Estimates, from a fitted model

Columns: ML-estimated modulus of elasticity [GPa]; ML-estimated point of fusion [kelvins]
EuGe3Se3.3S0.7, 51, 1000
Sb5AsP2, 63, 780
Ti3InCN, 270, 2200
TiNiAl (F-43m, No. 216), 180, 1500
GdSi6, 130, 1300
C2Ti3, 300, 2800
Ti3Mg2O3N2 (Fm-3m, No. 225), 290, 2300
Ti7V3O7N3, 280, 2300
Mn3Bi2, 51, 1100
Zr3Nb2C3N2, 440, 3000
Si0.99Ge0.01, 150, 1600
Ru3Pd, 360, 2100
Pb(SO3)2, 41, 740
Sn2CO, 75, 1000
Cs2SiZn, 17, 750
Mg6InHgBr2, 46, 910
Rb(SrAs)2, 41, 1500
Zr6SiAlC4, 280, 2600
Ta2SiN, 340, 2400
LaIn2TaTe7, 43, 1200
Ga2.69Ge0.31Fe, 170, 1000
Mg3GaAs, 80, 1000
Mg8C3N, 180, 1600
Ta2Nb3C2N3, 480, 2800
CrGeBr3I2, 23, 600
Pt0.86Rh0.14, 190, 1800
Fe3PtO, 150, 1500
Hf4RuCO4, 260, 2500
Ce2AlPt9, 180, 1900
CeAl0.4Ga3.6Co, 150, 1300
ZrTiWC3, 470, 3000
Ti7Nb3O7Gd3 (Fm-3m), 210, 2100